| formula | symmetry | theory | result |
|---|---|---|---|
| monoclinic Au2RuY6 | P2_1/c, No. 14 | ML-r2SCAN meta-GGA | states at Fermi level 0.8 per eV per atom |
| Hf2Pt3P | Fmmm | ML-r2SCAN meta-GGA | daylight through a 10 nm film 22 % |